Output of a DFT surrogate for real and hypothetical materials

ML-r2SCAN with HSE06's shift run on amorphous Zn20.8Ga17.2Y6.2O55.8 (remark: a learned potential made the glass; this method failed a lab check) finished: predicted Tauc gap = 3.1 eV
ML-r²SCAN run on KGaOCl2(010) (Pbcm) finished: ionization energy = 6.8 eV